These calculated values have been blurred a little, so none is exact.

At the approximate r2SCAN level, the migration barrier in the (0 0 1) plane for diffusion of N-site As via N vacancies in WC-type TaN is 5.8 eV.
With exchange and correlation described by approximate HSE06, the 3D migration energy barrier Em for diffusion of As-site Te via As vacancies in zincblende GaAs (q = -2) is 4.01 eV.
Our approximate r2SCAN estimate of the 3D migration energy barrier Em for diffusion of Rh-site Sn via Rh vacancies in fcc Rh is 1.7 eV.
According to approximate r2SCAN, the migration barrier in the (0 0 1) plane for interstitial As (As_i) diffusion in bulk 2H-WSe2 (q = 0, unpaired electrons: 1) equals 0.8 eV.
Turning to diffusion of Mo-site Au via Mo vacancies in bcc Mo, the approximate r2SCAN 3D migration energy barrier Em amounts to 1.2 eV.
For the migration barrier in the (0 0 1) plane of interstitial O (O_i) diffusion in wurtzite AlN (q = -2), approximate r2SCAN yields 1.45 eV.
The value we adopt for the approximate r2SCAN energy barrier for migration along [0 0 1] of Zr migration by the interstitial mechanism in Si3N4 (P63/m, β-phase, charge +2, unpaired electrons: 2) is about 0.65 eV.
Turning to Mg migration by the vacancy mechanism in Y2O3 (Ia-3, bixbyite, on Y's site, paired with a vacancy of Y, charge -4) (remark: The guest and the vacancy have formal charges of one sign, so they may repel, and be kept together only by the definition), the approximate HSE06 3D migration energy barrier Em amounts to 1.9 eV.
This section concerns diffusion of Sc-site Hf via Sc vacancies in bixbyite Sc2O3 (q = -2), whose 3D migration energy barrier Em in approximate HSE06 is about 3.6 eV.
Within the approximate HSE06 approximation, the migration barrier in the (0 0 1) plane for Hf migration by the vacancy mechanism in La2O3 (P-3m1, hexagonal, on La's site, paired with a vacancy of La, charge -2) takes the value about 1.38 eV.
